Estimated by a model fitted to DFT

ML-predicted HSE06 gives Bi on C's site next to Sn on C's site in diamond an energy released by the reaction Bi_C(+1) + Sn_C(0) → Bi_C–Sn_C(+1) of -1.93 eV.

surrogate r2SCAN predicts that Sr_Ru + V_Ru complex in Ru (hcp) has a migration barrier of 2.65 eV.

surrogate HSE06 predicts that a complex of substitutional F on the O sublattice and a Li atom occupying a Ti site in rutile TiO2 has a binding energy with pair and constituents neutral of 3.29 eV.

surrogate HSE06 predicts that P at a Ti site paired with P at a Ti site in tetragonal SrTiO3 has a pair binding energy at total charge +2 of 0.18 eV.

estimated HSE06 gives a complex of interstitial F and the K interstitial at nearest-neighbour separation in BN (F-43m) (remark: shallow levels aren't counted) a transition level above valence band (+2/+1) of 0.27 eV.

ML-predicted HSE06 predicts that a Na interstitial beside Sc at a Zr site in monoclinic ZrO2 has a binding energy associated with Sc_Zr(0) + Na_i(+1) → Sc_Zr–Na_i(+1) of 0.29 eV.

estimated r2SCAN predicts that Al atom at an interstitial site carrying total charge -1 in HfO2 (Pca21) (polar orthorhombic) has a migration barrier of 1.64 eV.

ML-HSE06 predicts that Hf on In's site next to Ta on Ga's site in In0.5Ga0.5As, with In and Ga in alternate (001) planes (the real alloy is mostly random) has a stabilization energy of the pair in Hf_In(+1) + Ta_Ga(+2) → Hf_In–Ta_Ga(+3) of -0.51 eV.